compound & symmetry & system & method & remark & result \\
\hline
Au6PtMg & I4/mmm & - & ML-r2SCAN & - & formation energy per atom -0.23 eV/atom \\
antimony tetroxide (SbO2) & C2/c & - & ML-r2SCAN & without LO-TO splitting & ω_max(Γ) 797 cm^-1 \\
ReTi16Si31 & C2 & - & ML-r2SCAN & - & modulus of rigidity 125 GPa \\
BeMgSiO4 & Pnma & - & ML-r2SCAN & - & static k value 6.7 \\
ordered Ge0.5Si0.5SbAs(101) & Pbam & from the bulk band edges & ML-HSE06 & - & IP 4.95 eV \\
Y5PtCu4 & P4/mmm & - & ML-r2SCAN & - & formation energy per atom -0.42 eV/atom \\
Sn3Rh4(001) & I4/mmm & - & ML-r2SCAN & - & surface formation energy 1.04 J/m^2 \\
PtIr2Co2 & C2/m & - & ML-r2SCAN & - & plasma energy 4.35 eV \\
SnN3Br2 & P2_1/c & - & ML-r2SCAN & - & r2SCAN electronic dielectric constant 3.46 \\
Pnma Ca2GeO4(010) on P2/c ZnWO4(110), fit 2 & - & - & ML-r²SCAN+rVV10 with HSE06 band edges & - & VBO (Ca2GeO4 − ZnWO4) 0.41 eV \\
In0.5Ga0.5As0.0625Sb0.9375–AlAs heterointerface, coherently strained to (001)-oriented InAs & - & - & ML-HSE06 + SOC & this method failed a lab check & VBO (In0.5Ga0.5As0.0625Sb0.9375 − AlAs) 1.00 eV \\
NbYCa2O6 & P4/m & - & ML-r2SCAN & without LO-TO splitting & ω_max(Γ) 794 cm^-1 \\
AlInAs2(100) [P-4m2] [zincblende (110)]/Bi2Ru2O7(111) [Fd-3m] interface & - & - & ML-r²SCAN+rVV10 & this method failed a lab check & ideal work of separation (W_sep) 1.73 J/m^2 \\
Mg3TiO5 & P-1 & - & an ML model of an optimally tuned hybrid with spin-orbit coupling & - & predicted bandgap 5.89 eV \\
single-layer GaS on a Mo(111) electrode & - & - & ML-r²SCAN+rVV10 & - & energy per unit area to separate the interface into unrelaxed slabs 2.59 J/m^2 \\
TiNb2Co8AgIr & P-3 & - & ML-r2SCAN & - & formation energy per atom -0.09 eV/atom \\
ZrCu5 on AlN(0001) & - & - & ML-r²SCAN with HSE06 band edges & this method failed a lab check & Ec − EF at the interface 2.75 eV \\
Hf(0001) [P6_3/mmc]/LaMg2(100) [Fd-3m] interface & - & - & ML-r²SCAN+rVV10 & this method failed a lab check & ideal work of separation (W_sep) 2.43 J/m^2 \\
ordered Cd0.5Zn0.5S(110) & Pmc2_1 & from the bulk band edges & ML-HSE06 & - & IP 6.65 eV \\
a-HfO2 with a Mg3Os overlayer & - & - & ML-r2SCAN & a learned potential made the glass & work per unit area to separate the interface without relaxation 1.98 J/m^2 \\
KCl(110) [Fm-3m]/SrTe(100) [Fm-3m] interface & - & - & ML-r²SCAN+rVV10 & this method failed a lab check & ideal work of separation (W_sep) 0.35 J/m^2 \\
ScSr6SiAs7 & Pnma & - & ML-HSE06 & - & predicted bandgap 1.06 eV \\
amorphous Sb35Se27Te38 & - & - & ML-r²SCAN+rVV10 & a learned potential made the glass & energy of formation from the elements -0.08 eV/atom \\
MgHgTe2 & I-42d & - & ML-HSEsol & - & optical dielectric constant 7.22 \\